# Machine-learning estimates (not calculations)

La2GaCoRh4 [P1] was studied in ML-HSE, where its predicted bandgap equals 0.0 eV.
Within ML-G0W0 with spin-orbit coupling, C16H13NO5 [P-1] is found to have a predicted bandgap of 4.1 eV.